Crystal & Symmetry & Functional & n-type DOS effective mass [m₀] \\
\hline
KAgPdF₆ & P312, trigonal & ML-DFT-r2SCAN & 15.8 \\
CoBa2O4 & I41/amd & ML-r2SCAN+U & 10.3 \\
Al4Tl3CoCu2Cl21 & P-3m1 & ML-r2SCAN+U+rVV10 & 9.3 \\
In₂Br₅Cl & Pm, monoclinic & ML-r2SCAN+rVV10 & 0.42 \\
BaCrReO₆ & P312, trigonal & ML-r2SCAN+U & 3.0 \\
Na2SnBr6 & P21/c & ML-r2SCAN+rVV10 & 0.70 \\
AcCd₂Cl₈ & C2/m, monoclinic & ML-DFT-r2SCAN & 8.8 \\
SnTe6O13 & R-3 & ML-r2SCAN+U & 4.4 \\
BaAl₂O₄ & P4/nbm, tetragonal & ML-r2SCAN+rVV10 & 0.44 \\
Ba3Co2Rh2F16 & P21 & ML-DFT-r2SCAN & 12.5 \\
YScTa2O8 & P-1 & ML-DFT-r2SCAN & 4.2 \\
AsOF & Pbca, orthorhombic & ML-r2SCAN+rVV10 & 1.79 \\
Cu₂B₇Te₄H₂₈C₇N₈ & P1, triclinic & ML-r2SCAN+rVV10 & 5.9 \\
FrAuO₂ & I4̄2d, tetragonal & ML-DFT-r2SCAN & 6.2 \\
C6H6Br2Cl2CuN4 & P21/c & ML-r2SCAN+rVV10 & 12.7 \\
BaInP2N5 & P212121 & ML-r2SCAN+rVV10 & 0.55 \\
RbK(OH)I & P2₁/c, monoclinic & ML-DFT-r2SCAN & 0.38 \\
Cs₈Ag₄Pd₄Br₅Cl₁₅ & P1̄, triclinic & ML-r2SCAN+rVV10 & 3.0 \\
KVHBAs2O9 & P-1 & ML-r2SCAN+U & 12.9 \\
MgAl₂TiO₆ & R3, rhombohedral & ML-DFT-r2SCAN & 15.6 \\
AgCo₂RbF₈ & C2/m, monoclinic & ML-r2SCAN+U & 17.7 \\
Na₅Ti₂AgH₂S₈ & C2/c, monoclinic & ML-DFT-r2SCAN & 5.6 \\
CsMoO3(BrO3) & Pna21 & ML-DFT-r2SCAN & 6.2 \\
Fr₄Cs₂U₃Cl₁₈ & Fmm2, orthorhombic & ML-r2SCAN+U & 8.0 \\